Q: What does ML-DFT-HSE06 give for lithium at the zinc position in ZnSnP14 [#62] (remark: further charges may be stable)?
A: The (0/1-) defect level above the top of the valence band is 0.26 eV.

Q: What does ML-DFT-r2SCAN give for Sc2BeSi3 [P1]?
A: The bulk modulus B is 105 GPa.

Task: estimate the ML-r²SCAN+rVV10 result for La(001) on Mg-ended KMgF3(001) (cubic perovskite structure) (remark: this method failed a lab check).
Answer: ideal work of separation (W_sep) 0.68 J/m^2

Q: What does ML-DFT-r2SCAN give for a (114)-oriented TlMnTe2 surface [#119]?
A: The electron work function is 4.87 eV.

Q: What does ML-r²SCAN with HSE06 band edges give for nitrogen at the tellurium position in CuGaTeS [#9] (remark: further charges may be stable)?
A: The (0/1-) defect level above the top of the valence band is 0.02 eV.

Task: estimate the ML-r²SCAN and r²SCAN+rVV10 result for SrLaAuTeS2 [#63].
Answer: ε_inf 6.81

Task: estimate the ML-r²SCAN+D4 result for Si2H2Se3 [P-421c].
Answer: bulk modulus B 11.8 GPa

Task: estimate the ML-r²SCAN+rVV10 result for amorphous Y48Al29Na23 oxide (remark: a learned potential made the glass).
Answer: energy of formation -3.35 eV per atom